Surrogate-model predictions

[surrogate HSE06] 4H-SiC [P63mc], O_C-Sc_Si complex (remark: shallow levels aren't counted): 0/-1 ionization level above the VBM = 2.76 eV
[surrogate HSE06] monoclinic HfO2, S_O substitutional defect immediately neighbouring Fe at a site normally held by Hf (remark: shallow levels aren't counted): transition level above valence band (+1/-1) = 2.37 eV
[surrogate HSE06] β-Ga2O3, Nb on the Ga sublattice directly beside one Li atom in place of a host Ga atom: E_B (neutral) = 5.52 eV
[ML-estimated HSE06] alpha-BeO, B on Be's site next to N on O's site: energy lowering upon pairing, B_Be(+1) + N_O(+1) → B_Be–N_O(+2) = -0.36 eV
[estimated HSE06] A-La2O3, nearest-neighbour pair of Ca at a site normally held by La and the Cr interstitial: binding energy (positive if they attract) (Ca_La(-1) + Cr_i(-1) → Ca_La–Cr_i(-2)) = 0.12 eV
[ML-estimated HSE06] α-Al2O3, Ag_Al-La_Al complex (remark: shallow levels aren't counted): distance of the +2/+1 level below the conduction band = 7.86 eV
[ML-estimated HSE06] diamond-cubic Ge [Fd-3m], Br_Ge-Ga_Ge pair: defect-pair binding energy for Br_Ge(+3) + Ga_Ge(-1) → Br_Ge–Ga_Ge(+2) = 1.28 eV
[surrogate HSE06] litharge-type SnO, Hf_Sn-N_O pair: defect-pair binding energy for Hf_Sn(0) + N_O(-1) + h⁺ → Hf_Sn–N_O(0) = 0.22 eV
[ML-r2SCAN] ZrSiO4 [I41/amd], C_O with a neighbouring V_O [-2], zircon-type: migration energy = 3.89 eV
[ML-predicted HSE06] c-Si, interstitial C atom with an extra Fe atom between lattice sites as its nearest neighbour: complex binding energy, C_i(0) + Fe_i(+1) → C_i–Fe_i(+1) = 1.09 eV
[ML-estimated HSE06] wurtzite GaN [P63mc], one Fe atom in place of a host Ga atom next to Cl on the N sublattice: energy released by the reaction Cl_N(+2) + Fe_Ga(-1) → Cl_N–Fe_Ga(+1) = 1.66 eV
[ML-estimated HSE06] HfZrO4 [Pc], nearest-neighbour pair of Sc occupying one Zr site and substitutional N on the O site, an ordered alloy (remark: shallow levels aren't counted): transition level above valence band (+2/+1) = 1.96 eV